Surrogate-model predictions

With surrogate HSE06, we obtain for a defect pair of a Cl-on-N substitution and a Nb-on-Ga substitution in wurtzite GaN a complex binding energy (> 0 is attractive) for (Cl(N)–Nb(Ga))[4+] from Cl(N)[2+] + Nb(Ga)[2+] of -1.73 eV.
Calculations on Al on Ge's site next to Cl on Ge's site in diamond-cubic Ge (Fd-3m) with estimated HSE06 (remark: shallow levels aren't counted) yield a (0/+) donor level above the valence band of 0.42 eV.
Calculations on a defect pair of a Br-on-As substitution and a Cl interstitial in zinc-blende AlAs with surrogate HSE06 yield a complex binding energy (> 0 is attractive) for (Br(As)–Cl(i))[+] from Br(As)[2+] + Cl(i)[-] of 1.41 eV.
With ML-estimated HSE06, we obtain for a defect pair of an In-on-Si substitution and a H interstitial in 4H-SiC (P63mc, no. 186) a complex binding energy (> 0 is attractive) for neutral pair from neutral constituents of 3.17 eV.
Calculations on diffusion of interstitial Hf in zinc-blende GaAs (singly positive) with ML-estimated r²SCAN yield a migration barrier of 1.78 eV.
With ML-estimated HSE06, we obtain for In on Si's site next to Zn on Si's site in diamond cubic Si (Fd-3m) (remark: shallow levels aren't counted) a (-/0) acceptor level above the valence band of 0.51 eV.
Calculations on diffusion of interstitial Hf in ordered zinc-blende In0.5Ga0.5As (doubly positive) with ML-r²SCAN yield a migration barrier of 1.15 eV.
With ML-estimated HSE06, we obtain for As on Zr's site next to Si on O's site in monoclinic ZrO2 (P21/c) a complex binding energy (> 0 is attractive) for (As(Zr)–Si(O))[-] from As(Zr)[-] + Si(O)[0] of 2.61 eV.
Calculations on B on C's site next to Te on C's site in C (Fd-3m) with estimated HSE06 yield a complex binding energy (> 0 is attractive) for (B(C)–Te(C))[+] from B(C)[-] + Te(C)[2+] of 2.92 eV.
With estimated HSE06, we obtain for a defect pair of a N-on-O substitution and a F interstitial in cubic Y2O3 (remark: shallow levels aren't counted) a (+/2+) double donor level above the valence band of 1.83 eV.
Calculations on a defect pair of a P-on-La substitution and a Mn interstitial in hexagonal La2O3 with ML-estimated HSE06 (remark: shallow levels aren't counted) yield a (5+/6+) transition level below the conduction band of 4.24 eV.
With surrogate HSE06, we obtain for a defect pair of a Cu-on-B substitution and a N vacancy in BN (F-43m, no. 216) (remark: shallow levels aren't counted) a (0/+) donor level above the valence band of 1.49 eV.